These calculated values have been blurred a little, so none is exact.

For the transition level below conduction band (+3/+2) for Nb_Zr-V_O in monoclinic ZrO2, the approximate HSE06 value is 2.03 eV.
According to approximate HSE06, the transition level below conduction band (+1/0) for C on Si's site next to a vacancy of Ge in zinc-blende SiGe (F-43m, an ordered alloy) (remark: C_Si–v_Ge(+1) can rearrange into a lower defect; C_Si–v_Ge(0) can rearrange into a lower defect; at or just beyond a band edge in HSE06) equals about 1.2 eV.
Based on approximate HSE06, the transition level below conduction band (+1/0) for Ag_Zn-F_O in B4 ZnO is estimated at about 1.92 eV.
If approximate HSE06 is used for Al_Ga-Fe_Ga in monoclinic Ga2O3, the resulting transition level below conduction band (0/-1) is about 0.4 eV.
Based on approximate HSE06, the transition level below conduction band (+3/+2) for N on O's site next to N on O's site in HfSiO4 (I41/amd) (remark: the host may rearrange around N_O–N_O(+3)) is estimated at 5.73 eV.
Our approximate HSE06 estimate of the transition level below conduction band (+1/0) for N on S's site next to a vacancy of S in 2H-MoS2 (P63/mmc) is about 1.22 eV.
The short answer is that the approximate HSE06 transition level below conduction band (+3/+2) for C on O's site next to Y on Zr's site in HfZrO4 (Pc, an ordered alloy) (remark: the host may rearrange around C_O–Y_Zr(+3)) is about 2.8 eV.
Property: transition level below conduction band (-1/-2); system: N_O-Ti_Hf in monoclinic HfO2 (P2_1/c); approximate HSE06 value: about 1.1 eV.
Estimated transition level below conduction band (0/-1) for Ge on Si's site next to Hf on Si's site in alpha-quartz SiO2 (P3221) (approximate HSE06): 1.40 eV.
The predicted transition level below conduction band (0/-2) for O_i-O_i in InGaZnO4 (P2/m, ordered mixed crystal), using approximate HSE06, is 0.7 eV.
